# A fitted model's guesses for possibly hypothetical materials (not simulated directly)

compound	space group	system	theory	enthalpy of solution from the pure element [eV]
magnesium metal	Im3̄m, No. 229	iridium dissolved at low concentration	ML-DFT (r2SCAN)	-1.0
elemental antimony	R3̄m, No. 166	gallium dissolved at low concentration	ML-r2SCAN+rVV10	0.2